crystal, functional, remark, ΔEf [eV per atom]
amorphous In63Zn20Ge13S4 oxide, ML-r2SCAN+rVV10, a learned potential made the glass, -1.78
non-crystalline Ca₅₉Ge₁₈S₂₃, ML-r2SCAN+rVV10, a learned potential made the glass, -1.02